Calculated results with some random noise added

compound  space group  system  functional  remark  result
bixbyite In2O3  -  Ti-on-In substitution next to a vacant In site  approximate HSE06  -  neutral complex dissociation energy 1.43 eV
4H-SiC  -  Sc on Si's site next to Si on C's site  approximate HSE06  -  binding energy when E_F lies at mid-gap 0.03 eV
zinc-blende GaAs  F-43m  Te substituting for As and Te at a site normally held by As side by side  approximate HSE06  -  complex binding energy with E_F at the conduction band's bottom 0.03 eV
Si  Fd-3m  interstitial zirconium diffusion, diamond-cubic, charge +1, unpaired electrons: 3  approximate HSE06  If the spin changes on the way, to 1 unpaired electrons, the barrier in r2SCAN could be as low as 2.15 eV; If the spin changes on the way, to 1 unpaired electrons, the barrier in HSE06 could be as low as 2.20 eV  migration barrier (in all three dimensions) 2.65 eV